Estimates, from a fitted model

# ML-estimated bulk modulus [gigapascals]; ML-estimated formation enthalpy [eV/atom]; ML-estimated volume per atom [Å³]; ML-estimated Debye temperature θ_D [K]
Ba$_{0.42}$Ni$_{4}$Sb$_{8.35}$Sn$_{3.65}$ 76, -0.27, 23, 265
Ta$_{0.25}$H$_{0.75}$C$_{0.94}$ (No. 225) 51, 0.00, 9.2, 387
Nb$_{3}$NdO$_{9}$ 143, -3.12, 12.8, 469
BeSeO$_{4}$ 33.9, -1.54, 12.4, 399
WLu$_{6}$O$_{12}$ 162, -3.55, 12.9, 382
Dy$_{2}$BaS$_{4}$ 66, -2.42, 25, 272
Pb$_{2}$Dy$_{2}$O$_{7}$ (No. 227) 168, -2.34, 13.6, 374
In2Ir2O7 224, -1.33, 11.4, 403
DySbPt 118, -1.28, 23, 254
MgGd$_{2}$La$_{4}$Ge$_{5}$ 63, -0.89, 26, 258
Cu$_{3}$YBa$_{2}$S$_{7}$ (No. 47) 58, -1.35, 21, 276
EuPd3B0.432Si0.048 129, -0.69, 16.5, 220
CaGe$_{12}$Os$_{4}$ 142, -0.18, 17.2, 333
SrCoO2 97, -2.17, 14.5, 362
B$_{3}$Rh 250, -0.20, 8.4, 685
MgAs 54, -0.59, 22, 323
Bi0.25Sb1.75Te3 37.9, -0.13, 32, 165
AgS$_{2}$P$_{3}$ 36.0, -0.22, 20, 274
LiKSeO$_{4}$ 28.0, -1.65, 15.5, 312
Ba$_{0.08}$Eu$_{1.92}$H$_{6}$Mg 42.2, -0.57, 12.2, 381
LaAl0.16Ni4.84 137, -0.27, 14.4, 369
La$_{0.5}$Yb$_{0.5}$H$_{3}$ 59, -0.59, 10.5, 349
TiMnO$_{4}$ 161, -2.54, 10.4, 640
Ge$_{15}$Pt 81, -0.04, 19.6, 319
Li$_{2}$O$_{3}$ (No. 206) 54, -1.21, 8.8, 601
Ga$_{2}$Rb$_{6}$K$_{3}$P$_{5}$ 19.8, -0.54, 33, 187
Na3NdSb2 33.5, -0.78, 28, 241
Bi$_{2}$BaSe$_{4}$ 35.2, -0.87, 30, 169
Nb$_{2}$CN 310, -0.95, 10.8, 651
La0.38MnPb0.62O3 140, -2.14, 11.9, 409
GeRuS$_{3}$ 54, -0.48, 19.1, 314
Zr0.1Pt0.9S2 51, -0.48, 18.9, 247